Values estimated by a neural network.

* Hf15RuGe16 [R3]: ML-r2SCAN meta-GGA Im ε_inter at ħω = 1.25 eV 30.5
* La2ZnSi [Cmcm]: ML-r2SCAN+rVV10 Im ε_inter at ħω = 1.25 eV 23.8
* SmGa2 [P6/mmm]: ML-r2SCAN meta-GGA Im ε_inter at ħω = 1.25 eV 13.4
* SrMgPt2Al [I-4m2]: ML-r2SCAN meta-GGA Im ε_inter at ħω = 1.25 eV 22.1
* TiCr5Mo4 [P4/mmm]: ML-r2SCAN meta-GGA Im ε_inter at ħω = 1.25 eV 39.4
* Rh2Te [C2/m]: ML-r2SCAN meta-GGA Im ε_inter at ħω = 1.25 eV 33.3
* Bi2 In1 Sb12 Tm4 Y2 [P-4m2, #115]: ML-r2SCAN+rVV10 Im ε_inter at ħω = 1.25 eV 20.0
* Ca1 In1 Y1 Zn1 [F-43m, #216]: ML-r2SCAN meta-GGA Im ε_inter at ħω = 1.25 eV 15.4
* YNi2Ge2 [I4/mmm]: ML-r2SCAN meta-GGA Im ε_inter at ħω = 1.25 eV 12.8
* Au2 Pd3 Rh3 Sc10 Sr2 [P4/mmm, #123]: ML-r2SCAN meta-GGA Im ε_inter at ħω = 1.25 eV 22.2
* As2 Hf1 Se2 Ti1 [C2/m, #12]: ML-r2SCAN meta-GGA Im ε_inter at ħω = 1.25 eV 14.8
* La1 Pt5 Zn1 [I-4m2, #119]: ML-r2SCAN meta-GGA Im ε_inter at ħω = 1.25 eV 33.9
* Al17 Au2 Hf6 Ni1 Pt7 [Fm-3m, #225]: ML-r2SCAN meta-GGA Im ε_inter at ħω = 1.25 eV 21.1
* Mg3 Pd12 Pt3 Sb2 Sn6 Y3 [Pm, #6]: ML-r2SCAN meta-GGA Im ε_inter at ħω = 1.25 eV 24.8
* Ni5 Rh7 Sr1 [Imm2, #44]: ML-r2SCAN meta-GGA Im ε_inter at ħω = 1.25 eV 49.2
* As4 W3 [C2/m, #12]: ML-r2SCAN meta-GGA Im ε_inter at ħω = 1.25 eV 20.9
* Nb5 Y1 [P4/mmm, #123]: ML-r2SCAN meta-GGA Im ε_inter at ħω = 1.25 eV 39.1
* Ac2 Ce1 O1 Y1 [R3m, #160]: ML-r2SCAN+rVV10 Im ε_inter at ħω = 1.25 eV 34.4
* La3Y4In4 [P3m1]: ML-r2SCAN meta-GGA Im ε_inter at ħω = 1.25 eV 30.6
* SnCr5P3 [P21/m]: ML-r2SCAN meta-GGA Im ε_inter at ħω = 1.25 eV 26.3
* Ba1 Ga1 Rh1 Sr1 [R3m, #160]: ML-r2SCAN+rVV10 Im ε_inter at ħω = 1.25 eV 15.5
* Bi2 Cu1 Pd1 Sr1 [I-4m2, #119]: ML-r2SCAN meta-GGA Im ε_inter at ħω = 1.25 eV 18.5
* Ru1 Ta2 W1 Y1 [I-4m2, #119]: ML-r2SCAN meta-GGA Im ε_inter at ħω = 1.25 eV 26.3
* B2 Mo2 Rh1 [Cmmm, #65]: ML-r2SCAN meta-GGA Im ε_inter at ħω = 1.25 eV 40.9